| compound | symmetry | system | method | ionization energy [eV] |
|---|---|---|---|---|
| tetragonal LiSr4Ge4N8F | P4nc, no. 104 | (100) surface, from the bulk band edges | ML-DFT (r2SCAN) | 3.82 |
| tetragonal HgAu2In4Te8 | P-42m, no. 111 | (101) surface, from the bulk band edges | ML-hybrid DFT (HSE06) | 5.37 |